# Values estimated by a neural network for known or invented materials

When rhombohedral Cs$_7$KPu$_4$Np$_2$Se$_{15}$ [R3] is calculated with ML-r²SCAN+SOC, the E$_g$ (r2SCAN+SOC) is 0.4 eV.
We ran ML-r2SCAN meta-GGA on orthorhombic Co$_5$Au$_3$ [Cmmm] and found that its spin polarisation at the Fermi level is -58 %.